Estimates from a network trained on simulations for real and hypothetical materials

Task: estimate the ML-DFT-r2SCAN result for MoY3Ag2 (space group P4/mmm).
Answer: predicted electronic band gap 0.00 eV

Task: estimate the ML-DFT-PBEsol result for Sr7Mg14NbIn14Si (space group P-4m2, #115).
Answer: resistivity ρ at 300 K 44.5 μΩ·cm

Q: What does an ML model of a learned potential give for amorphous Mg48Sc30Si22 oxide?
A: The mass density ρ_m is 3.17 g/cc.

Q: What does ML-r2SCAN+rVV10 give for a (1 1 0)-oriented surface of SrZrO3 (space group Imma, #74)?
A: The surface formation energy is 1.45 J m⁻².

Q: What does ML-HSE06 with spin–orbit coupling give for InAs/Cd0.375Zn0.625Se (substrate: GaAs0.125P0.875(001)) (remark: this method failed a lab check)?
A: The ΔE_v (first layer relative to the second layer) is 1.12 eV.

Q: What does ML-r2SCAN+rVV10 give for SrSn2Se3 (space group P-3m1) (remark: without LO-TO splitting)?
A: The highest phonon wavenumber at q = 0 (without LO–TO splitting) is 173 cm^-1.

Task: estimate the ML-DFT-HSE06 result for BaAl2H8 (space group R-3m, #166).
Answer: predicted electronic band gap 4.82 eV

Task: estimate the ML-DFT-r2SCAN result for Ni6GeTeWSeS8 (space group P-1, #2) (remark: without LO-TO splitting).
Answer: highest phonon wavenumber at q = 0 (without LO–TO splitting) 415 cm^-1

Task: estimate the ML-DFT-HSE06 result for Mg18ZnGeTe2S20 (space group P-42m).
Answer: predicted electronic band gap 0.93 eV

Q: What does ML-DFT-r2SCAN give for BaGa2O4 (space group Cc)?
A: The shear modulus is 30.3 GPa.

Task: estimate the ML-r2SCAN+rVV10 result for a-Si-Ba-O-N (cation ratio Si:Ba = 74:26, N/(N+O) = 0.53) (remark: a learned potential made the glass).
Answer: material density 3.69 g/cc

Q: What does an ML model of a learned potential give for a-Ga–Si–Se–S (30 at.% Ga, 21 at.% Si, 22 at.% Se and 27 at.% S)?
A: The mass density ρ_m is 3.49 g/cc.

Q: What does ML-r2SCAN on a learned potential's paths give for migration of the Co interstitial in TiCo2 (space group P6_3/mmc, #194) (path: the easiest)?
A: The migration energy ΔE_m is 0.57 eV.

Task: estimate the ML-DFT-r2SCAN result for a-AlScMgOx (Al:Sc:Mg = 57:26:17) (remark: a learned potential made the glass).
Answer: formation energy -3.22 eV/atom

Q: What does ML-r2SCAN+rVV10 give for HoRh2B2C (space group I4/mmm, #139)?
A: The shear modulus is 55 GPa.

Q: What does ML-DFT-r2SCAN give for NiTa4S8 (space group P63/mmc)?
A: The free-carrier plasma frequency is 1.81 eV.

Q: What does ML-r2SCAN+rVV10 give for Li3Np3Ga2Bi2Sb3S18 (space group P-1, #2)?
A: The m_h* is 3.6 m₀.

Task: estimate the ML-DFT-r2SCAN result for an amorphous SiO2–HfO2 dielectric stack incorporating a layer of Al–Tl–O with cation fractions of 75% Al and 25% Tl (remark: a learned potential made the glass; this method failed a lab check; the HfO2 is largely crystalline).
Answer: threshold voltage shift -0.313 V

Task: estimate the ML-r2SCAN with hybrid band edges result for a-Hf0.7Si0.3O2 on a GaAs substrate (remark: a learned potential made the glass; this method failed a lab check).
Answer: ΔE_c (insulator relative to the semiconductor) 2.51 eV

Q: What does ML-r2SCAN with HSE06 band edges give for an YAu/CdS (0001) Schottky contact (remark: this method failed a lab check)?
A: The electron injection barrier is -0.34 eV.

Task: estimate the ML model of the study of a defect (r2SCAN, against HSE06's band edges) result for a substitutional Cr impurity at the Al site in In2AlP3 (space group I-4m2, #119) (remark: further charges may be stable).
Answer: defect formation energy at mid-gap under the most favorable growth conditions 1.31 eV

Q: What does ML-r2SCAN+rVV10 with HSE06 band edges give for fcc Cu (100) on an InSe (0001) [P-6m2] substrate, fit 2 (remark: this method failed a lab check)?
A: The electron injection barrier is -0.11 eV.

Q: What does ML-DFT-r2SCAN give for Ca3AgO4 (space group Pm-3m, #221)?
A: The free-carrier plasma frequency is 3.30 eV.

Q: What does ML-r2SCAN+rVV10 give for Zn3CdGe8P8 (space group P-3m1)?
A: The free-carrier plasma frequency is 1.42 eV.